Estimates for ideal, clean interfaces

We ran ML-r²SCAN+rVV10 on Fm-3m Co2MnSi(211) on P63/mmc WSe2(0001) (remark: this method failed a lab check: work of separation) and found that its work of separation is 0.78 J/m².
We ran ML-r²SCAN+rVV10 on I4/mcm CoSn2(100) on Pm-3m TiRu(111) and found that its work of separation is 3.72 J/m².
We ran ML-r²SCAN+rVV10 on Fm-3m Au(111) on Fm-3m RbF(100) (remark: this method failed a lab check: work of separation) and found that its work of separation is 0.37 J/m².
When a titanium trialuminide (001) (I4/mmm)/indium phosphide (100) (F-43m) stack is calculated with ML-r²SCAN+rVV10 (remark: this method failed a lab check: work of separation), the work of separation is 2.81 J/m².
When a ZrRh3(100) (Pm-3m)/protactinium oxytribromide (10-1) (C2/m) stack is calculated with ML-r²SCAN+rVV10 (remark: this method failed a lab check: work of separation), the work of separation is 0.92 J/m².
We ran ML-r²SCAN+rVV10 on a scandium monosulfide (100) (Fm-3m)/thallium bromide (110) (Pm-3m) stack (remark: this method failed a lab check: work of separation) and found that its work of separation is 0.48 J/m².
We ran ML-r²SCAN+rVV10 on a titanium trialuminide (112) (I4/mmm)/platinum(100) (Fm-3m) stack and found that its work of separation is 5.33 J/m².
We ran ML-r²SCAN+rVV10 on a niobium diarsenide (10-1) (C2/m)/palladium sulfide (110) (P4_2/m) stack (remark: this method failed a lab check: work of separation) and found that its work of separation is 1.43 J/m².
When a BaNb4O6(001) (P4/mmm)/scandium oxysulfide (0001) (P6_3/mmc) stack is calculated with ML-r²SCAN+rVV10 (remark: this method failed a lab check: work of separation), the work of separation is 1.27 J/m².
When a Ti5Al2C3(0001) (R-3m)/LaMg(111) (Pm-3m) stack is calculated with ML-r²SCAN+rVV10, the work of separation is 2.23 J/m².
When a Co2AlSi2(0001) (P-3m1)/indium disilicate (010) (C2/m) stack is calculated with ML-r²SCAN+rVV10 (remark: this method failed a lab check: work of separation), the work of separation is 1.92 J/m².
When a TbZn(100) (Pm-3m)/thorium(111) (Fm-3m) stack is calculated with ML-r²SCAN+rVV10, the work of separation is 2.49 J/m².